Learned estimates of DFT results:

As3 Bi6 Hf8 Sn3 Zr4 (No. 57)
functional: ML-r2SCAN+rVV10
predicted E_gap: 0.00 eV